# Values estimated by a neural network for possibly hypothetical materials

ML-r2SCAN meta-GGA predicts that the Ti3Sr/a-Al2O3 interface (remark: a learned potential made the glass; this method failed a lab check) has an effective workfunction Φ_eff of 3.22 eV.

ML-r2SCAN meta-GGA predicts that the Pb3Ru/a-SiO2 interface (remark: a learned potential made the glass; this method failed a lab check) has an effective workfunction Φ_eff of 3.91 eV.

ML-r2SCAN meta-GGA gives the Ir3Ni/a-Al2O3 interface (remark: a learned potential made the glass; this method failed a lab check) an effective workfunction Φ_eff of 4.89 eV.

ML-r2SCAN meta-GGA gives the crystalline Ti3BeN4/a-Al2O3 interface (remark: a learned potential made the glass; this method failed a lab check) an effective workfunction Φ_eff of 3.45 eV.

ML-r2SCAN meta-GGA gives the crystalline TiTaC2/a-HfSiO4 interface (remark: a learned potential made the glass; this method failed a lab check) an effective workfunction Φ_eff of 4.33 eV.

ML-r2SCAN meta-GGA gives Tc3Sn on amorphous HfO2 (remark: a learned potential made the glass; this method failed a lab check) an effective workfunction Φ_eff of 4.22 eV.

ML-r2SCAN meta-GGA predicts that the crystalline VC/a-Al2O3 interface (remark: a learned potential made the glass; this method failed a lab check) has an effective workfunction Φ_eff of 4.43 eV.

ML-r2SCAN meta-GGA predicts that BiSr on amorphous HfSiO4 (remark: a learned potential made the glass; this method failed a lab check) has an effective workfunction Φ_eff of 3.72 eV.

ML-r2SCAN meta-GGA gives the W3Lu/a-HfO2 interface (remark: a learned potential made the glass; this method failed a lab check) an effective workfunction Φ_eff of 3.45 eV.

ML-r2SCAN meta-GGA predicts that Ba3Ti on amorphous Al2O3 (remark: a learned potential made the glass; this method failed a lab check) has an effective workfunction Φ_eff of 3.27 eV.

ML-r2SCAN meta-GGA gives the largely disordered Nb3V/a-Al2O3 interface, with 2 interfacial O atoms per nm² (remark: a learned potential made the glass; this method failed a lab check) an effective workfunction Φ_eff of 3.87 eV.

ML-r2SCAN meta-GGA predicts that TiRe on amorphous SiO2 (remark: a learned potential made the glass; this method failed a lab check) has an effective workfunction Φ_eff of 3.81 eV.